Crystal	Symmetry	System	Method	Remark	Result
half-Heusler TaRuSb	-	Ge_Sb center	ML-r2SCAN with HSE06 band edges	further charges may be stable	(0/+) donor level above the valence band 0.08 eV
silver niobium oxide (AgNbO4)	P-1	vanadium-on-Nb substitution	ML-r2SCAN with HSE06 band edges	further charges may be stable	(-/0) acceptor level above the valence band 1.55 eV
Y7Si2SbP3	Cmcm	-	ML-r2SCAN+rVV10	-	estimated band-gap energy 0.00 eV
glassy Si24Al12.2Y1.9O47.7N14.2	-	-	an ML model of a learned potential	-	dens. 2.77 g cm⁻³
MgIn2SnTe4	I-42m	-	ML-DFT (r2SCAN)	-	bulk modulus 24.8 GPa
scandium aluminum phosphide (ScAlP)	P3m1	-	ML-DFT (r2SCAN)	-	ρ(300 K) 24.8 uOhm cm
thallium vanadium sulfide (Tl3VS4)	I-43m	vacancy-mediated Tl self-diffusion, ion charge: 1, path: the easiest	ML-r2SCAN+rVV10 on a learned potential's paths	-	E_mig 0.23 eV
Sr-Fe-Ni-Pt compound Sr3FeNi6Pt2	P2/m	-	ML-DFT (PBEsol)	-	bulk modulus 100 GPa
lanthanum niobium nitride (La7Nb16N32)	Pm	-	ML-DFT (r2SCAN)	-	modulus of elasticity in shear 106 GPa
single-layer WSi2N4 contacted by W(110)	-	-	ML-r2SCAN+rVV10 with HSE06 band edges	this method failed a lab check	electron barrier height 1.09 eV
SrSnO3/KSbO3 heterojunction (substrate: SrHfO3(001))	-	-	an ML model of a dielectric-dependent hybrid+SOC	this method failed a lab check	conduction band offset Ec(KSbO3) − Ec(SrSnO3) -2.43 eV
gold iridium telluride (AuIr2Te4)	Fd-3m	-	ML-hybrid DFT (HSE06)	-	estimated band-gap energy 0.00 eV
Nb-V-Mo compound NbV2Mo3	P4/mmm	-	ML-DFT (r2SCAN)	-	estimated band-gap energy 0.00 eV
Ba3Y2O6	I4/mmm	Rb on Ba's site	ML-r2SCAN with HSE06 band edges	further charges may be stable	(-/0) acceptor level above the valence band 0.59 eV
single-layer SnS2 contacted by PtTe2	-	-	ML-r2SCAN+rVV10	-	work of adhesion W_adh for rigid separation 0.26 J/m2
manganese oxide (Mn5O8)	P1	at a temperature of 300 K	ML-r2SCAN+U	-	lattice thermal conductivity κ_pure of isotopically pure material 10.3 W m-1 K-1
B2 Ca1 O14 Sr4 Th3	P1	-	ML-hybrid DFT (HSE06)	-	estimated band-gap energy 5.58 eV
In3AlI2	Pmn21	-	ML-r2SCAN+rVV10	without LO-TO splitting	maximum zone-center phonon frequency (no LO-TO splitting) 298 cm^-1
Ba2 O10 Ta2 Te1	Pbca	-	ML-DFT (r2SCAN)	-	hole effective mass mh* 9.9 mₑ
La-Zn-In compound La3Zn2In	P4/mmm	paired In-on-La and La-on-In antisites, charge: 0	ML-DFT (r2SCAN)	-	ΔE for site exchange of a nearby atom pair 1.37 eV
Br2 Cl4 Mg3 Sn1 Te2	P1	Rb_Mg center	an ML model of the study of a defect (r2SCAN+rVV10, against HSE06's band edges, with one trapped carrier's self-interaction removed)	further charges may be stable	formation energy of the defect with the Fermi level at mid-gap, under growth conditions that favour it 2.18 eV
silver calcium bismuth fluoride (AgCaBiF6)	Cmcm	-	ML-DFT (r2SCAN)	-	electronic dielectric permittivity εel (r2SCAN meta-GGA) 2.81
hafnium nitride (Hf5N6)	C2/m	-	ML-r2SCAN, quasi-harmonic to first order	-	mean linear thermal expansion coefficient at 300 K from r2SCAN 6.7 ×10⁻⁶ K⁻¹
Sr3(BO3)P	P63/mmc	(10-10) surface, from the bulk band edges	ML-hybrid DFT (HSE06)	-	valence band maximum below the vacuum level 3.52 eV